Learned estimates of DFT results for known or invented materials:

[ML-r²SCAN] SrYRh2 (space group Amm2): bulk modulus = 69 GPa
[an ML model of a learned potential] non-crystalline Si0.54Sc0.26La0.2OxNy (N/(N+O) = 0.31): density = 3.89 g/cm³
[ML-r2SCAN+rVV10 with HSE06 band edges] Cu2WS4 (space group P-42m), interstitial W (remark: further charges may be stable): transition level above valence band (+1/0) = 1.32 eV
[ML-r2SCAN+rVV10] TiAl-terminated Ti3AlC(001)/Au(111) interface (remark: this method failed a lab check): work of separation = 3.24 J/m²
[ML-r²SCAN] Nb4NiC2 (space group Cmcm): formation energy = -0.51 eV/atom
[ML-r2SCAN+rVV10] LiGaO2(010)/Cu(111) interface (remark: this method failed a lab check): work of separation = 1.25 J/m²
[ML-r²SCAN] LaNb3O6 (space group P212121): estimated band gap = 1.31 eV
[ML-r2SCAN+U] Mn2CuO5 (space group Cmcm): bulk modulus = 178 GPa